Estimates, from a fitted model

Meanwhile, the ML-estimated a lattice parameter of tetragonal GaH₁₀CN₃ (I4₁/amd) is 9.78 Å.

cubic YNi₄Pd (F4̄3m) exhibits an ML-estimated lattice constant a of 6.190 Angstrom.

We study tetragonal Sr₂Fe₂Se₂OF₂ (space group I4/mmm), whose ML-estimated lattice parameter a is 4.222 Å.

Assume the ML-estimated a-axis lattice constant of cubic Cs₆I₃N (Fm3̄m) is 12.01 Å.